ML-r2SCAN meta-GGA gives Ba₃FeCu₂ (#15) a reflectance at 550 nm of 49.1 %.